SrBi2Zn (space group P4/mmm); ML-r2SCAN; heat of formation: -0.47 eV atom⁻¹
zirconium (space group P6/mmm), dilute Mo impurity; ML-r2SCAN; solution energy E_sol (elemental solute reference): 1.12 eV
Ag (001)/α-cristobalite-type SiO2 (001) interface; ML-r2SCAN+rVV10 with HSE06 band edges; electron barrier height: 3.43 eV
gamma-tantalum oxynitride, Ta-site Co; ML-HSE06 (remark: further charges may be stable); (-1/0) defect level above the top of the valence band: 0.94 eV
YCuPb (space group P63/mmc); ML-r2SCAN; free-carrier plasma frequency: 2.98 eV
Pd (001)/rutile-type TiO2 (101) interface; ML-r2SCAN+rVV10 (remark: this method failed a lab check); work of separation W_sep: 1.35 J m⁻²
junction between LaScxIn1−xO3 (x = 0.5) and CaZrxGe1−xO3 (x = 0.5) on a (001) KTaO3 substrate; an ML model of a dielectric-dependent hybrid + SOC (remark: this method failed a lab check); ΔEc (CaZr0.5Ge0.5O3 relative to LaSc0.5In0.5O3): -0.63 eV
amorphous B51H27Mg22 at 2.461 g/cm³; ML-r2SCAN+rVV10 (remark: a learned potential made the glass); Young's modulus: 224 GPa
SiO2–TiO2–Y2O3 glass (72.8 mol% SiO2, 24.6 mol% TiO2, 2.6 mol% Y2O3); an ML model of a learned potential; mass per unit volume: 2.58 g/cm^3
(201) Ni4IrW6Au3 surface (space group Cmmm); an ML model of the study of adsorption in HSE06 (starting from r2SCAN's structures); HSE06 adsorption energy of OH: -1.05 eV
ZnLaCuSe3 (space group Cmcm), Se-site Br, in the growth that favours it most; ML-r2SCAN+rVV10 with HSE06 band edges (remark: further charges may be stable); formation energy ΔEf with the Fermi level at the center of the bandgap: 0.84 eV
InGaAs2 (001) with a VB2 overlayer; ML-r2SCAN; interface energy per unit area: 1.80 J m⁻²
(001) La8Ta7VN8 surface (space group P4/nmm); ML-RPBE; DFT-RPBE adsorption energy E_ads of O: -1.86 eV
(20-1) Dy3Rh7Si4 surface (space group C2/m); ML-r2SCAN; vacuum work function: 3.45 eV
hexagonal WN (0001) on top of cubic CaO (100); ML-r2SCAN+rVV10 with HSE06 band edges (remark: this method failed a lab check); electron barrier height: 1.60 eV
TiO2–SiO2–ZrO2 glass (60 mol% TiO2, 31 mol% SiO2, 9 mol% ZrO2); ML-r2SCAN+rVV10 (remark: a learned potential made the glass); Young's modulus: 94 GPa
Pd4Cu5Zn (space group R3m); ML-r2SCAN; compression modulus: 167 GPa
Mg3Zn9GaIr7 (space group I4/mmm); ML-r2SCAN; compression modulus: 162 GPa
La2GaAlO6 (space group P2_1/c); ML-HSE06; total (electronic + ionic) dielectric constant: 25.8
junction between InxGa1−xAs (x = 0.8125) and InxAl1−xAs (x = 0.5) on a (001) AlSb substrate; ML-HSE06 + SOC (remark: this method failed a lab check); ΔEc (In0.5Al0.5As relative to In0.8125Ga0.1875As): 0.61 eV
Co2GeB2PdO8 (space group P3m1); ML-r2SCAN+U and HSE06; optical dielectric constant: 4.13
CeZn2CoB4Ir5 (space group P1); ML-r2SCAN; predicted bandgap energy: 0.00 eV
Pr2SmAl3O9 (space group Pnma); ML-r2SCAN and HSE06; total (electronic + ionic) dielectric constant: 20.5
amorphous SiO2/HfO2 with an oxide layer of 75% Sr and 25% W; ML-r2SCAN (remark: a learned potential made the glass; this method failed a lab check; the HfO2 is largely crystalline); threshold voltage shift: -0.915 V
Cr (space group Im-3m), dilute V solute; ML-r2SCAN; solution energy E_sol (elemental solute reference): 0.17 eV
NbP (space group I41md), Nb and P on each other's sites, charge: 0; ML-r2SCAN; energy required to interchange two atoms on nearby lattice sites: 7.16 eV
NiPt3Te8 (space group C2/m), neutral vacancy on the Ni sublattice, Ni-rich; ML-r2SCAN+rVV10; ΔEf: 1.50 eV
Ge23Te41S36 glass (at.%); ML-r2SCAN+rVV10 (remark: a learned potential made the glass); density (d): 4.23 g/cm^3
amorphous Al0.6Zr0.4O1.7 on monolayer MoS2; ML-r2SCAN with hybrid band edges (remark: a learned potential made the glass; this method failed a lab check); ΔEc (Al0.6Zr0.4O1.7 minus MoS2): 2.16 eV
Sc3SiNi2 (space group P4/mmm); ML-r2SCAN; compression modulus: 110 GPa
BaIn4O7 (space group Pmn2_1), Ba-site K; ML-DD-RSH-CAM (remark: further charges may be stable); (0/+1) defect level above the top of the valence band: 0.99 eV
Ta2O5–ZrO2–Al2O3 glass (48.8 mol% Ta2O5, 34.7 mol% ZrO2, 16.5 mol% Al2O3); ML-r2SCAN with HSE06's shift (remark: a learned potential made the glass; this method failed a lab check); predicted Tauc-plot optical bandgap: 4.81 eV